compound & space group & method & frequency of the highest phonon mode [cm^-1] \\
\hline
Cl2 Gd1 Mo2 O8 Tb1 & C2/m, No. 12 & ML-DFT (r2SCAN) & 992 \\
Ga4 O12 Ra1 Sb2 & I4/m, No. 87 & ML-DFT (r2SCAN) & 763 \\
Au1 Ca1 Mg1 & Pnma, No. 62 & ML-DFT (r2SCAN) & 248 \\
Ag2 F8 Mg3 & C2/m, No. 12 & ML-DFT (r2SCAN) & 552 \\
Cs1 F4 Tl1 & Pbcm, No. 57 & ML-DFT (r2SCAN) & 515 \\
Br6 Cs1 Sr1 Y1 & P-31c, No. 163 & ML-r2SCAN+rVV10 & 219 \\
LiNiNbO4 & R-3 & ML-r2SCAN+U & 857 \\
In1 Rb1 S2 & R-3m, No. 166 & ML-r2SCAN+rVV10 & 306 \\
Ca2 F6 Mg1 & I4/m, No. 87 & ML-r2SCAN+U & 540 \\
Be2 O4 Se1 Sr2 & Pnma, No. 62 & ML-DFT (r2SCAN) & 1189 \\
BaCO3 & Pnma & ML-DFT (r2SCAN) & 1552 \\
Rb3SbS3 & P213 & ML-r2SCAN+rVV10 & 344 \\
Ga1 Ti3 & P6₃/mmc, No. 194 & ML-DFT (r2SCAN) & 310 \\
Al15 Nb1 Sr12 & P6₃/mmc, No. 194 & ML-DFT (r2SCAN) & 329 \\
Rh1 S1 & P-3, No. 147 & ML-DFT (r2SCAN) & 397 \\
La2 Li1 O1 P2 & C2/m, No. 12 & ML-DFT (r2SCAN) & 505 \\
K2 Ni1 O2 & Cmc2₁, No. 36 & ML-r2SCAN+U & 709 \\
Rb1 S2 Y1 & R-3m, No. 166 & ML-r2SCAN+rVV10 & 313 \\
Be1 O2 Zn1 & P-4m2, No. 115 & ML-DFT (r2SCAN) & 871 \\
double perovskite Sr₂InTaO₆ & - & ML-DFT (r2SCAN) & 805 \\
Sn5 Ti1 & Pbcm, No. 57 & ML-DFT (r2SCAN) & 231 \\
As1 S4 Sc1 & C2/m, No. 12 & ML-r2SCAN+rVV10 & 418 \\
Ni3B & Pnma & ML-DFT (r2SCAN) & 624 \\
La2 O6 Ru1 Y1 & P2₁/c, No. 14 & ML-DFT (r2SCAN) & 652 \\
O16 Ti4 Tl2 Zr3 & Pm, No. 6 & ML-DFT (r2SCAN) & 887 \\
As1 Cd1 Ge1 P1 & Cc, No. 9 & ML-r2SCAN+rVV10 & 378 \\
Ir1 Ni1 O6 Sb1 & P4₂nm, No. 102 & ML-r2SCAN+U & 777 \\
KZnGa2P3 & Ama2 & ML-DFT (r2SCAN) & 397 \\
Rb2MgSe2 & Immm & ML-r2SCAN+rVV10 & 333 \\
Ge1 Te1 & Cmc2₁, No. 36 & ML-r2SCAN+rVV10 & 219 \\
ordered ZnTe₀.₁₂₅Se₀.₈₇₅ & F-43m, No. 216 & ML-DFT (r2SCAN) & 238 \\
Ni1 Sb1 Th1 & F-43m, No. 216 & ML-DFT (r2SCAN) & 172 \\